A fitted model's guesses for real and hypothetical materials (not calculations)

At the ML-PBEsol level, the (130) surface of Ta3PdSi5 (Cmcm, orthorhombic) shows a surface energy of 2.05 J m-2.